a-Al₂O₃ covered by Sr₃Be; ML-r²SCAN (remark: a learned potential made the glass; this method failed a lab check); Φm,eff 3.27 eV
a-ZrO₂ covered by Hf₃Al, interfacial oxygen 2 nm⁻²; ML-r²SCAN (remark: a learned potential made the glass; this method failed a lab check); Φm,eff 3.63 eV
Ir3Pb on amorphous Al2O3 with 2 O/nm² between them; ML-r²SCAN (remark: a learned potential made the glass; this method failed a lab check); Φm,eff 4.85 eV
a-SiO₂ covered by LuRu; ML-r²SCAN (remark: a learned potential made the glass; this method failed a lab check); Φm,eff 3.43 eV
a-Al₂O₃ covered by AuCr; ML-r²SCAN (remark: a learned potential made the glass; this method failed a lab check); Φm,eff 4.53 eV
a-HfO₂ covered by Ca₃Nb; ML-r²SCAN (remark: a learned potential made the glass; this method failed a lab check); Φm,eff 3.24 eV
a-ZrO₂ covered by In₃Lu; ML-r²SCAN (remark: a learned potential made the glass; this method failed a lab check); Φm,eff 3.68 eV
a-Al₂O₃ covered by HfTl, interfacial oxygen 7 nm⁻²; ML-r²SCAN (remark: a learned potential made the glass; this method failed a lab check); Φm,eff 4.29 eV
a-HfO₂ covered by crystalline IrAlN₂, interfacial oxygen 2 nm⁻²; ML-r²SCAN (remark: a learned potential made the glass; this method failed a lab check); Φm,eff 4.55 eV
a-ZrO₂ covered by crystalline Mo₃HfN₄, interfacial oxygen 2 nm⁻²; ML-r²SCAN (remark: a learned potential made the glass; this method failed a lab check); Φm,eff 4.18 eV
Ba3Bi on amorphous SiO2; ML-r²SCAN (remark: a learned potential made the glass; this method failed a lab check); Φm,eff 2.79 eV
a-HfO₂ covered by crystalline Ti₃ZrN₄; ML-r²SCAN (remark: a learned potential made the glass; this method failed a lab check); Φm,eff 3.59 eV
a-ZrO₂ covered by Ni₃La, interfacial oxygen 7 nm⁻²; ML-r²SCAN (remark: a learned potential made the glass; this method failed a lab check); Φm,eff 3.89 eV
a-ZrO₂ covered by crystalline Sb; ML-r²SCAN (remark: a learned potential made the glass; this method failed a lab check); Φm,eff 4.49 eV
a-Al₂O₃ covered by PbRu; ML-r²SCAN (remark: a learned potential made the glass; this method failed a lab check); Φm,eff 4.14 eV
a-ZrO₂ covered by crystalline V₃Ta; ML-r²SCAN (remark: a learned potential made the glass; this method failed a lab check); Φm,eff 3.65 eV
a-ZrO₂ covered by Ni₃Sc; ML-r²SCAN (remark: a learned potential made the glass; this method failed a lab check); Φm,eff 3.95 eV
a-Al₂O₃ covered by crystalline NbNi; ML-r²SCAN (remark: a learned potential made the glass; this method failed a lab check); Φm,eff 4.13 eV
a-HfO₂ covered by largely disordered LuW, interfacial oxygen 4.5 nm⁻²; ML-r²SCAN (remark: a learned potential made the glass; this method failed a lab check); Φm,eff 3.47 eV
Zr3Ba on amorphous HfSiO4; ML-r²SCAN (remark: a learned potential made the glass; this method failed a lab check); Φm,eff 3.61 eV
a-SiO₂ covered by crystalline MoN; ML-r²SCAN (remark: a learned potential made the glass; this method failed a lab check); Φm,eff 4.04 eV
a-Al₂O₃ covered by crystalline Zr₃HfC₄; ML-r²SCAN (remark: a learned potential made the glass; this method failed a lab check); Φm,eff 4.50 eV
a-ZrO₂ covered by Ta₃Zn, interfacial oxygen 7 nm⁻²; ML-r²SCAN (remark: a learned potential made the glass; this method failed a lab check); Φm,eff 4.02 eV
a-SiO₂ covered by CrW; ML-r²SCAN (remark: a learned potential made the glass; this method failed a lab check); Φm,eff 4.13 eV